bilayer Ta2FeTe6; ML-r²SCAN+rVV10 (remark: this method failed a lab check); ideal work of separation 0.35 J/m2
Bi2PbN9O27 (#1); ML-r²SCAN+rVV10; modulus of elasticity in shear 8 GPa
Ti3GaN (#221); ML-r²SCAN; K0 172 GPa
1L-PtS2 supported on AuIn2(111); ML-r²SCAN+rVV10 with HSE06 band edges (remark: this method failed a lab check); Schottky barrier to the conduction band 0.8 eV
Pnma IrGe(011) on F-43m LiZnP(110); ML-r²SCAN+rVV10 (remark: this method failed a lab check); work of separation W_sep 1.4 J/m2
BeCoAlO4 (#62); ML-r²SCAN+U, with HSE06's ε∞; total (electronic + ionic) dielectric constant 8
Co2Ti5 (#2); ML-r²SCAN; bare plasma frequency ωpl 1.8 eV
Co3N2 (#139); ML-r²SCAN (remark: without LO-TO splitting); highest phonon wavenumber at q = 0 (without LO–TO splitting) 742 cm^-1
Tl3AgF6 (#12), (0 2 1) surface, from the bulk band edges; ML-r²SCAN; ionization energy 6.1 eV
monolayer WSi2N4 on Ru(0001); ML-r²SCAN+rVV10; unrelaxed work of separation W_sep 0.5 J/m2
Ge3SeS2 (P3m1), (11-20) surface; ML-r²SCAN+rVV10; surface energy per unit area 0.5 J/m2
Al2Ga2P2O11 (#205); ML-r²SCAN (remark: without LO-TO splitting); highest phonon wavenumber at q = 0 (without LO–TO splitting) 1113 cm^-1